Surrogate-model predictions

Compound & Theory & Remark & Result \\
\hline
P6/mmm NbAu2(11-20) on Im-3m Mo(110) & surrogate r2SCAN+rVV10 & - & work of separation (WoS) 4.85 J m⁻² \\
CuTe(001) [Pmmn] grown on SrSb$_{2}$O$_{6}$(10$\bar{1}$1) [P$\bar{3}$1m] & surrogate r2SCAN+rVV10 & this method failed a lab check: work of separation & work of separation (WoS) 0.29 J m⁻² \\
NbIr(110) [P4/mmm] grown on Na$_{2}$S$_{5}$(110) [Pnma] & surrogate r2SCAN+rVV10 & this method failed a lab check: work of separation & work of separation (WoS) 3.06 J m⁻² \\
Ni$_{3}$S$_{2}$(10$\bar{1}$1) [R32] grown on InSb(100) [F$\bar{4}$3m] & surrogate r2SCAN+rVV10 & this method failed a lab check: work of separation & work of separation (WoS) 0.81 J m⁻² \\
CuAu(101) coating on LiGaO$_{2}$(100) & surrogate r2SCAN+rVV10 & this method failed a lab check: a work of adhesion's change between two substrates & interfacial cleavage energy 1.44 J m⁻² \\
Cr(110) coating on Al$_{2}$SiO$_{5}$(101) & surrogate r2SCAN+rVV10 & this method failed a lab check: a work of adhesion's change between two substrates & interfacial cleavage energy 1.63 J m⁻² \\
NbP(001) [I4$_{1}$md] grown on FeSe$_{2}$(010) [Pnnm] & surrogate r2SCAN+rVV10 & this method failed a lab check: work of separation & work of separation (WoS) 2.61 J m⁻² \\
NiAl(110) [Pm$\bar{3}$m] grown on NiB(010) [Cmcm] & surrogate r2SCAN+rVV10 & - & work of separation (WoS) 3.09 J m⁻² \\
MnIr(110) [P4/mmm] grown on Cu$_{3}$TaSe$_{4}$(110) [P$\bar{4}$3m] & surrogate r2SCAN+rVV10 & this method failed a lab check: work of separation & work of separation (WoS) 1.87 J m⁻² \\
LaInO$_{3}$(100) [Pnma] grown on LiF(100) [Fm$\bar{3}$m] & surrogate r2SCAN+rVV10 & - & work of separation (WoS) 0.59 J m⁻² \\
Ru(10$\bar{1}$0) [P6$_{3}$/mmc] grown on Sn(110) [I4$_{1}$/amd] & surrogate r2SCAN+rVV10 & - & work of separation (WoS) 3.47 J m⁻² \\
AgGaS$_{2}$(101) [I$\bar{4}$2d] grown on SrCN$_{2}$(01$\bar{1}$2) [R$\bar{3}$m] & surrogate r2SCAN+rVV10 & - & work of separation (WoS) 0.66 J m⁻² \\
Pm-3m SrTl(110) on Fm-3m LaH2(111) & surrogate r2SCAN+rVV10 & - & work of separation (WoS) 1.04 J m⁻² \\
WC(10$\bar{1}$0) [P$\bar{6}$m2] grown on Ga$_{2}$Te$_{5}$(101) [I4/m] & surrogate r2SCAN+rVV10 & this method failed a lab check: work of separation & work of separation (WoS) 1.11 J m⁻² \\
TaN(10$\bar{1}$0) [P$\bar{6}$2m] grown on SrCO$_{3}$(001) [Pnma] & surrogate r2SCAN+rVV10 & this method failed a lab check: work of separation & work of separation (WoS) 2.18 J m⁻² \\
NbTe$_{4}$(100) [P4/mcc] grown on ScPtSb(110) [F$\bar{4}$3m] & surrogate r2SCAN+rVV10 & this method failed a lab check: work of separation & work of separation (WoS) 1.12 J m⁻² \\
BaMoO$_{3}$(100) [Pm$\bar{3}$m] grown on Ti$_{2}$C(110) [Fd$\bar{3}$m] & surrogate r2SCAN+rVV10 & - & work of separation (WoS) 3.8 J m⁻² \\
FePt(001) [P4/mmm] grown on LaRu$_{2}$(100) [Fd$\bar{3}$m] & surrogate r2SCAN+rVV10 & - & work of separation (WoS) 4.21 J m⁻² \\
W(111) [Pm$\bar{3}$n] grown on TiSi$_{2}$(001) [Fddd] & surrogate r2SCAN+rVV10 & - & work of separation (WoS) 5.17 J m⁻² \\
LaCu$_{2}$(10$\bar{1}$0) [P6/mmm] grown on InAs(111)A [F$\bar{4}$3m] & surrogate r2SCAN+rVV10 & this method failed a lab check: work of separation & work of separation (WoS) 1.96 J m⁻² \\
C2/m Pt3Si(11-1) on Fm-3m Co2MnGa(110) & surrogate r2SCAN+rVV10 & - & work of separation (WoS) 3.81 J m⁻² \\
Ti$_{2}$C(110) [Fd$\bar{3}$m] grown on Ni$_{3}$Ge(110) [Pm$\bar{3}$m] & surrogate r2SCAN+rVV10 & - & work of separation (WoS) 5.22 J m⁻² \\
RhTe(10$\bar{1}$1) [P6$_{3}$/mmc] grown on ZrAl$_{3}$(101) [I4/mmm] & surrogate r2SCAN+rVV10 & - & work of separation (WoS) 3.29 J m⁻² \\
NbAs$_{2}$(10$\bar{1}$) [C2/m] grown on MoC(11$\bar{2}$0) [P$\bar{6}$m2] & surrogate r2SCAN+rVV10 & - & work of separation (WoS) 2.22 J m⁻² \\
NbGa$_{3}$(101) [I4/mmm] grown on CaTiO$_{3}$(010) [Pnma] & surrogate r2SCAN+rVV10 & this method failed a lab check: work of separation & work of separation (WoS) 1.1 J m⁻² \\
Nb$_{21}$S$_{8}$(100) [I4/m] grown on Mo$_{3}$Si(100) [Pm$\bar{3}$n] & surrogate r2SCAN+rVV10 & - & work of separation (WoS) 3.93 J m⁻² \\
P21/m Pt6Si5(001) on Pnma Co2Si(001) & surrogate r2SCAN+rVV10 & - & work of separation (WoS) 3.82 J m⁻² \\
Fm-3m TiN(100) on I4/mmm Pa(101) & surrogate r2SCAN+rVV10 & - & work of separation (WoS) 3.13 J m⁻² \\
Mo$_{3}$Al$_{2}$C(110) [P4$_{1}$32] grown on Sr$_{3}$GeO(100) [Pnma] & surrogate r2SCAN+rVV10 & this method failed a lab check: work of separation & work of separation (WoS) 1.87 J m⁻² \\
R-3m PdCoO2(01-15) on R-3 NaBiO3(0001) & surrogate r2SCAN+rVV10 & this method failed a lab check: work of separation & work of separation (WoS) 1.48 J m⁻² \\
P4/nmm ZrS(001) on R-3m Sb(01-15) & surrogate r2SCAN+rVV10 & - & work of separation (WoS) 0.58 J m⁻² \\
FePt(001) [P4/mmm] grown on LaScO$_{3}$(100) [Pnma] & surrogate r2SCAN+rVV10 & this method failed a lab check: work of separation & work of separation (WoS) 1.9 J m⁻² \\